| Crystal | Space group | Case | Method | Cl adsorption energy (RPBE) [eV] |
|---|---|---|---|---|
| OsAu5P6As6 | No. 147 | (0001) surface | ML-RPBE | -0.19 |